an ML model of a dielectric-dependent hybrid + spin-orbit coupling predicts that the β-In0.25Ga1.75O3/β-Al0.5In0.5GaO3 heterojunction (substrate: β-Al0.5Ga1.5O3(−201)) (remark: this method failed a lab check) has a valence band offset of β-In0.25Ga1.75O3 with respect to β-Al0.5In0.5GaO3 of -0.27 eV.